Estimated by a model fitted to DFT

surrogate HSE06 hybrid DFT gives Be on Si's site next to N on Si's site in 4H-SiC (space group P63mc) (remark: shallow levels aren't counted) a (+/0) thermodynamic transition level above the valence band edge of 0.02 eV.
estimated HSE06 hybrid DFT predicts that As on N's site next to Sn on B's site in BN (space group F-43m) has a binding energy of the complex (energy released on pairing) for E_F at midgap of -0.63 eV.
ML-predicted HSE06 hybrid DFT predicts that a Zr–Cd defect pair (Zr_In–Cd_Zn) in monoclinic InGaZnO4 (space group P2/m) (long-range-ordered alloy) has a binding energy of the complex (energy released on pairing) for (Cd_Zn-Zr_In)^+ formed from Cd_Zn^0 + Zr_In^+ of 0.11 eV.
surrogate HSE06 hybrid DFT gives a Cr–Hf defect pair (Cr_i–Hf_Al) in wurtzite AlN a binding energy of the complex (energy released on pairing) for (Hf_Al-Cr_i)^2+ formed from Hf_Al^+ + Cr_i^+ of -0.22 eV.
ML-predicted HSE06 hybrid DFT predicts that C on La's site next to Ga on La's site in hexagonal La2O3 (space group P-3m1) has a binding energy of the complex (energy released on pairing) for (C_La-Ga_La)^3- formed from C_La^3- + Ga_La^0 of 0.71 eV.
estimated HSE06 hybrid DFT gives an O–C defect pair (O_i–C_N) in wurtzite GaN a binding energy of the complex (energy released on pairing) for E_F at the VBM of 2.79 eV.
surrogate HSE06 hybrid DFT gives a H–Si defect pair (H_i–Si_In) in bixbyite In2O3 a binding energy of the complex (energy released on pairing) for Fermi level at the host's own trapped hole's level of 0.3 eV.
ML-HSE06 hybrid DFT gives a vacancy–C defect pair (Vac_Al–C_O) in α-Al2O3 a binding energy of the complex (energy released on pairing) for (C_O-Vac_Al)^5- formed from C_O^2- + Vac_Al^3- of -1.54 eV.
ML-HSE06 hybrid DFT predicts that an O–Ge defect pair (O_i–Ge_Ga) in zinc-blende GaP has a binding energy of the complex (energy released on pairing) for (Ge_Ga-O_i)^+ formed from Ge_Ga^+ + O_i^0 of 0.08 eV.
ML-predicted HSE06 hybrid DFT predicts that a Sr–N defect pair (Sr_Si–N_O) in α-quartz SiO2 has a binding energy of the complex (energy released on pairing) for (N_O-Sr_Si)^3- formed from N_O^- + Sr_Si^2- of -1.85 eV.
ML-estimated HSE06 hybrid DFT gives a Si–P defect pair (Si_Sn–P_Sn) in romarchite (SnO) a binding energy of the complex (energy released on pairing) for (P_Sn-Si_Sn)^+ formed from P_Sn^+ + Si_Sn^0 of 0.24 eV.
ML-predicted HSE06 hybrid DFT predicts that a Be–As defect pair (Be_i–As_O) in β-Ga2O3 has a binding energy of the complex (energy released on pairing) for neutral pair from neutral constituents of 2.59 eV.
ML-HSE06 hybrid DFT predicts that a Be–Mg defect pair (Be_i–Mg_W) in 2H-WSe2 has a binding energy of the complex (energy released on pairing) for (Mg_W-Be_i)^0 formed from Mg_W^2- + Be_i^2+ of 2.18 eV.
estimated HSE06 hybrid DFT gives an I–Al defect pair (I_Si–Al_Si) in diamond cubic Si (space group Fd-3m) a binding energy of the complex (energy released on pairing) for (Al_Si-I_Si)^2+ formed from Al_Si^- + I_Si^3+ of 1.78 eV.
ML-predicted HSE06 hybrid DFT predicts that a C–Cl defect pair (C_i–Cl_C) in cubic C (space group Fd-3m) (remark: shallow levels aren't counted) has a (+/0) thermodynamic transition level above the valence band edge of 3.32 eV.
estimated HSE06 hybrid DFT gives a Zr–As defect pair (Zr_Hf–As_Hf) in monoclinic HfO2 (remark: shallow levels aren't counted) a (-/3-) thermodynamic transition level above the valence band edge of 4.83 eV.
ML-HSE06 hybrid DFT predicts that a Sb–Be defect pair (Sb_Zr–Be_Zr) in zircon (ZrSiO4) (remark: shallow levels aren't counted) has a (+/0) thermodynamic transition level above the valence band edge of 0.88 eV.
ML-predicted HSE06 hybrid DFT predicts that Vac_Be-mediated Hf_Be diffusion in hexagonal BeO (space group P6_3mc) (wurtzite, net charge 0) has a migration barrier of 2.49 eV.
ML-predicted HSE06 hybrid DFT gives a vacancy–Be defect pair (Vac_O–Be_Sn) in rutile SnO2 (space group P4_2/mnm) a binding energy of the complex (energy released on pairing) for (Be_Sn-Vac_O)^0 formed from Be_Sn^2- + Vac_O^2+ of 2.87 eV.
estimated HSE06 hybrid DFT predicts that La on Mg's site next to N on O's site in MgO (space group Fm-3m) has a binding energy of the complex (energy released on pairing) for neutral pair from neutral constituents of 4.75 eV.
ML-predicted HSE06 hybrid DFT gives a Ge–B defect pair (Ge_Zr–B_Zr) in monoclinic ZrO2 (space group P2_1/c) a binding energy of the complex (energy released on pairing) for Fermi level at the host's own trapped hole's level of 0.45 eV.
estimated HSE06 hybrid DFT predicts that a F–Cd defect pair (F_O–Cd_Hf) in monoclinic HfZrO4 (space group Pc) (long-range-ordered alloy) has a binding energy of the complex (energy released on pairing) for E_F at midgap of 0.78 eV.
ML-HSE06 hybrid DFT predicts that a vacancy–Al defect pair (Vac_O–Al_Cu) in cuprite (Cu2O) (remark: shallow levels aren't counted) has a (2+/+) thermodynamic transition level above the valence band edge of 0.75 eV.
estimated HSE06 hybrid DFT predicts that a Fe–As defect pair (Fe_i–As_Zn) in B4 ZnO has a binding energy of the complex (energy released on pairing) for neutral pair from neutral constituents of 0.53 eV.